Properties predicted by machine learning

formula	symmetry	system	method	remark	result
non-crystalline As12Se84Ta4	-	-	ML-r2SCAN	a learned potential made the glass	static dielectric constant 9.8
LaScZnGa	F-43m	(110) surface	ML-r2SCAN	-	surface energy 1.01 J/m2
Si(111)/WNi4 interface	-	-	ML-r2SCAN with HSE06 band edges	this method failed a lab check	electron barrier 0.57 eV
C17H17BrClNO3	P-1	-	ML-r2SCAN+rVV10	-	hole mass 11.1 m_e
Sr3PtSc10O20	C2/m	-	ML-r2SCAN	-	bulk modulus 143 GPa
Tl2BiNO8	P2/c	-	ML-r2SCAN	-	bulk modulus 66 GPa
non-crystalline Ge33S55Sb12	-	-	ML-r2SCAN+D3	a learned potential made the glass	predicted gap without tail states 1.80 eV
hexagonal MoS2(0001) grown on Lu2O3(110)	-	-	ML-r2SCAN+rVV10 with HSE06 band edges	-	valence offset (film less substrate) 0.58 eV